Wherever a method is named below, the value is a machine-learned estimate of what it would give, not a calculation or measurement. Some random noise has been added.

In the ML-r2SCAN+rVV10 description of Pb (001) bonded to WO$_2$ (111) with 11.9 atoms of N per square nanometre in between (remark: this method has passed no lab check, and failed one on pairs that react), the impurity-modified work of separation is 0.77 J m-2.
The predicted relaxed work of adhesion for Hf (0001) in contact with CoSi (001) across an interface containing a sheet density of 9.4e14 Mg atoms per cm² (remark: this method has passed no lab check, and failed one on pairs that react), using ML-r2SCAN+rVV10, is about 2.68 J m-2.
The short answer is that the ML-r2SCAN meta-GGA relaxed work of separation (impurity left on the energetically preferred surface) for Sn (100) deposited over 5.7 N atoms per square nanometre on ZrSiO$_4$ (101) (remark: not checked against measurements) is 1.2 J m-2.
The ML-r2SCAN+rVV10 number for the relaxed separation energy per unit area of the NiAl (110)/ThO$_2$ (111) junction incorporating B at an areal density of 3.2 nm^-2 (remark: this method failed a lab check: a work of adhesion's change between two substrates) is 1.6 J m-2.
ML-r2SCAN+rVV10 relaxed adhesion energy (work per area to split the interface, minimized over which surface keeps the impurity) for C-terminated W$_2$C (110) coated with Sb (0001), with 3.3e14 H atoms per square centimetre at the boundary (remark: this method has passed no lab check, and failed one on pairs that react): 1.4 J m-2.
ML-r2SCAN+rVV10 relaxed work of separation (cost per unit area of detaching the film, with the impurity on the more favourable face) for In (101) on rock salt-type TaN (110) with an amount of Si equivalent to 1/3 ML where the two meet (remark: this method has passed no lab check, and failed one on pairs that react): 1.57 J m-2.
With exchange and correlation described by ML-r2SCAN meta-GGA, the work of separation (relaxed, with the impurity staying on whichever surface gives the lower energy) for the In (101)/Al-terminated LiAlO$_2$ (101) boundary decorated with P at an areal density of 3.6 nm^-2 (remark: not checked against measurements) is about 0.92 J m-2.
Based on ML-r2SCAN meta-GGA, the relaxed adhesion energy (work per area to split the interface, minimized over which surface keeps the impurity) for the Cu (001)/VSi-terminated V$_3$Si (001) boundary decorated with 6.9e14 atoms/cm² of Cl (remark: not checked against measurements) is estimated at 0.3 J m-2.
When the interface between Rh (111) and Ti-terminated Ti$_3$SiC$_2$ (0001) containing H at a dose of 1.8e14 cm^-2 (remark: this method has passed no lab check, and failed one on pairs that react) is treated with ML-r2SCAN+rVV10, the relaxed work of separation (impurity left on the energetically preferred surface) is 5.7 J m-2.
Estimated relaxed film-substrate work of separation for a layer of Ir (001) on a substrate of RuB$_2$ (110) with a sheet density of 5.7e14 F atoms per cm² sandwiched between them (remark: not checked against measurements) (ML-r2SCAN meta-GGA): about 0.7 J m-2.
For the relaxed work of separation (impurity left on the energetically preferred surface) for the Ir (001)/Li$_2$SiO$_3$ (100) stack with 0.80 ML of Al between the layers (remark: this method failed a lab check: a work of adhesion's change between two substrates), the ML-r2SCAN+rVV10 value is about 1.4 J m-2.
ML-r2SCAN meta-GGA | Au (001) on VB (111) with H impurities at 3.8e14 cm⁻² between them (remark: not checked against measurements) | impurity-modified work of separation | 2.02 J m-2
If ML-r2SCAN+rVV10 is used for the Pt (001)/Re-terminated ReB$_2$ (0001) interface with 8.0 atoms/nm² of B (remark: this method has passed no lab check, and failed one on pairs that react), the resulting impurity-modified work of separation is 4.8 J m-2.
In this work, the relaxed separation work (lower of the values for leaving the impurity on the film or on the substrate) for the Pb (001)/Sn-terminated Zr$_2$SnC (0001) interface with 2/3 ML of F (remark: this method has passed no lab check, and failed one on pairs that react) at the ML-r2SCAN+rVV10 level is 1.2 J m-2.
